Predictions of a model fitted to DFT for known or invented materials (not simulated directly):

When Sr₄₇W₇As₇Te₃₉ glass is calculated with ML-r²SCAN+rVV10 (remark: a learned potential made the glass), the material density is 4.89 g/cm³.

When In0.75Al0.25As/In0.125Al0.0625Ga0.8125As on GaSb(001) is calculated with ML-HSE06 with spin–orbit coupling (remark: this method failed a lab check), the ΔEc (In₀.₁₂₅Al₀.₀₆₂₅Ga₀.₈₁₂₅As relative to In₀.₇₅Al₀.₂₅As) is -0.11 eV.

We ran ML-DFT-r2SCAN on MgSb/a-SiO₂ (remark: a learned potential made the glass) and found that its work of separation W_sep without relaxation is 0.88 J/m^2.

When the O₄SrU (011̄2) surface (R3̄m) is calculated with ML-r²SCAN+rVV10, the IP is 6.46 eV.

When AlCsRbS₄Tl (C2/c) is calculated with ML-HSEsol, the ε∞ is 3.94.

We ran ML-r²SCAN with HSE06's shift on 62.5ZrO₂·27.1WO₃·4.2In₂O₃·6.2GeO₂ glass (remark: a learned potential made the glass; this method failed a lab check) and found that its estimated optical band gap (Tauc) is 4.22 eV.

When the Pb(Bi) defect in BiMgSbSr₂ (Cmc2₁) is calculated with ML-r²SCAN+rVV10 with HSE06 band edges (remark: further charges may be stable), the (0/-) defect level above the top of the valence band is 0.25 eV.

When the junction between Si₀.₁₈₇₅Ge₀.₇₅Sn₀.₀₆₂₅ and AlP (substrate: GaAs(110)) is calculated with ML-HSE06 with spin–orbit coupling (remark: this method failed a lab check), the ΔEv (Si₀.₁₈₇₅Ge₀.₇₅Sn₀.₀₆₂₅ relative to AlP) is 1.55 eV.